Surrogate-model predictions

crystal	theory	remark	interfacial work of separation [J m-2]
Sr-terminated orthorhombic perovskite-structured SrHfO3(101)–Mg(0001) interface	ML-r2SCAN+rVV10	this method failed a lab check: a work of adhesion's change between two substrates	0.8
hexagonal Nb2GaC(0001) deposited on cubic Si(110)	ML-r2SCAN+rVV10	this method failed a lab check: work of separation	4.2
orthorhombic BaMgF4(010) deposited on perovskite CaSnO3(100)	ML-r2SCAN+rVV10	-	1
HfO2(011) [Pbca] deposited on orthorhombic SrZnO2(100)	ML-r2SCAN+rVV10	-	1.4
cubic V3Sb(100) deposited on SiO2(001) [I-42d]	ML-r2SCAN+rVV10	this method failed a lab check: work of separation	3.5
orthorhombic HfTe5(010) deposited on orthorhombic Nb2B3(010)	ML-r2SCAN+rVV10	-	1.7
Fm-3m LiF(100) on F-43m ScNiSb(100)	ML-r2SCAN+rVV10	-	0.5
CrB-structured NbB(010)–Ce(001) interface	ML-r2SCAN+rVV10	this method has passed no lab check, and failed one on pairs that react	3.5
AuCu3-type TmIn3(111) deposited on trigonal AgScSe2(10-10)	ML-r2SCAN+rVV10	this method failed a lab check: work of separation	1.1
AgMg(110) on BeO(11−20) (wurtzite structure)	ML-r2SCAN+rVV10	this method failed a lab check: a work of adhesion's change between two substrates	0.5
orthorhombic Na2PtO2(001) deposited on orthorhombic LaAsTe(001)	ML-r2SCAN+rVV10	-	0.5
fcc Pd(100) deposited on cubic LaPb3(100)	ML-r2SCAN+rVV10	-	3.3
I4/m Ti5Se4(110) on Fm-3m Pt(100)	ML-r2SCAN+rVV10	-	2.8
B2 YAg(100) deposited on rutile IrO2(101)	ML-r2SCAN+rVV10	-	6.2
tetragonal CuAu(001) deposited on α2-Ti3Al(0001)	ML-r2SCAN+rVV10	-	3.7
tetragonal Pd4S(001) deposited on cubic NaCl(100)	ML-r2SCAN+rVV10	this method failed a lab check: work of separation	0.6
orthorhombic perovskite-structured LaInO3(001)–Zn(0001) interface	ML-r2SCAN+rVV10	this method failed a lab check: a work of adhesion's change between two substrates	0.9
hexagonal Nb2AlC(0001) deposited on orthorhombic CoGe2(110)	ML-r2SCAN+rVV10	-	4.2
hexagonal C(0001) deposited on rhombohedral NaNO3(0001)	ML-r2SCAN+rVV10	this method failed a lab check: work of separation	0.2
R-3m PtCoO2(01-12) on P63/mmc Mg(0001)	ML-r2SCAN+rVV10	-	2.6
Cmcm Nb2B3(010) on Ccce AuSn4(010)	ML-r2SCAN+rVV10	-	2.5
α-MoGe2(100) deposited on B2 TbMg(100)	ML-r2SCAN+rVV10	-	3
half-Heusler YPtSb(110) deposited on rhombohedral KPrO2(0001)	ML-r2SCAN+rVV10	-	0.5
orthorhombic W2C(101) deposited on Heusler Co2MnGe(111)	ML-r2SCAN+rVV10	-	5